# Neural-network predictions for known or invented materials

compound & symmetry & theory & remark & result \\
\hline
LaNiCu4 & P-6m2 & ML-r²SCAN & - & estimated VBM–CBM gap 0.00 eV \\
WB2 on InGaP2(001) & - & ML-r2SCAN with HSE06 band edges & this method failed a lab check & barrier height Φ$_{Bn}$ 0.72 eV \\
amorphous Si$_{0.87}$Ta$_{0.13}$O$_{1.45}$N$_{0.41}$ & - & an ML model of a learned potential & - & density ρ 3.17 g cm⁻³ \\
Fm-3m MgO(100) on Pna21 ZnCl2(010) & - & ML-r2SCAN+rVV10 & this method failed a lab check & interfacial work of separation 0.45 J m-2 \\